Approximate values: calculated results with some random noise added.

Result for an AlAs0.25P0.75/Al0.6875Ga0.3125P heterostructure grown on Al0.875Ga0.125P(001), approximate HSE06+SOC level, conduction band offset (Al0.6875Ga0.3125P relative to AlAs0.25P0.75): 0.5 eV.
In approximate HSE06+SOC, the conduction band offset (In0.5625Al0.4375As relative to GaAs0.5Sb0.5) associated with GaAs0.5Sb0.5/In0.5625Al0.4375As on GaAs0.5Sb0.5(001) is 0.17 eV.
Question: For an In0.4375Ga0.5625P/Ge heterostructure grown on GaAs(110) (remark: this method failed a lab check: barrier for electrons), what is the conduction band offset (Ge relative to In0.4375Ga0.5625P) in approximate HSE06+SOC? Answer: about -0.37 eV.
This section concerns an Al0.25Ga0.75As0.125P0.875/GaP heterostructure grown on GaP(110), whose conduction band offset (GaP relative to Al0.25Ga0.75As0.125P0.875) in approximate HSE06+SOC is about 0.35 eV.
Approximate HSE06+SOC predicts the conduction band offset (Cd0.5Mg0.5Te relative to Hg0.5625Cd0.4375Te) for a Hg0.5625Cd0.4375Te/Cd0.5Mg0.5Te heterostructure grown on CdTe(001) to be about 1.4 eV.
[approximate HSE06+SOC] The conduction band offset (In0.6875Al0.3125As relative to In0.5625Ga0.4375As) for an In0.5625Ga0.4375As/In0.6875Al0.3125As heterostructure grown on InP(001) is 0.18 eV.
Result for a K0.5Ag0.5Nb0.5Sb0.5O3/KNbO3 heterostructure grown on KNbO3(001) (remark: this method failed a lab check: barrier for electrons), approximate dielectric-dependent hybrid+SOC level, conduction band offset (KNbO3 relative to K0.5Ag0.5Nb0.5Sb0.5O3): about -1.33 eV.
The value we adopt for the approximate HSE06+SOC conduction band offset (Zn0.4375Cd0.0625Mg0.5Te relative to Hg0.375Cd0.625Se0.5625Te0.4375) of Hg0.375Cd0.625Se0.5625Te0.4375/Zn0.4375Cd0.0625Mg0.5Te on CdTe(001) is 1.67 eV.
The entry for an In0.125Al0.875N/In0.3125Al0.6875N heterostructure grown on Mg0.0625Zn0.9375O(0001) records the approximate HSE06+SOC conduction band offset (In0.3125Al0.6875N relative to In0.125Al0.875N) as about -0.60 eV.
Result for an In0.0625Ga0.9375As0.8125Sb0.1875/AlAs0.8125Sb0.1875 heterostructure grown on AlAs0.8125Sb0.1875(110), approximate HSE06+SOC level, conduction band offset (AlAs0.8125Sb0.1875 relative to In0.0625Ga0.9375As0.8125Sb0.1875): 0.56 eV.
In the approximate HSE06+SOC description of a GaAs0.875P0.125/Al0.3125Ga0.6875As heterostructure grown on GaAs(110), the conduction band offset (Al0.3125Ga0.6875As relative to GaAs0.875P0.125) is about 0.2 eV.
The approximate HSE06+SOC result for the conduction band offset (AlAs0.8125Sb0.1875 relative to In0.6875Al0.1875Ga0.125As) of In0.6875Al0.1875Ga0.125As/AlAs0.8125Sb0.1875 on InP(001) is 0.4 eV.
The value we adopt for the approximate HSE06+SOC conduction band offset (Zn0.375Cd0.625S0.3125Se0.6875 relative to ZnS0.3125Te0.6875) of a ZnS0.3125Te0.6875/Zn0.375Cd0.625S0.3125Se0.6875 heterostructure grown on InP(110) is about -0.51 eV.
Applied to a Zn0.1875Cd0.8125Se0.75Te0.25/MgS0.125Se0.4375Te0.4375 heterostructure grown on Zn0.6875Mg0.3125Te(001), approximate HSE06+SOC gives the conduction band offset (MgS0.125Se0.4375Te0.4375 relative to Zn0.1875Cd0.8125Se0.75Te0.25) as 1.1 eV.
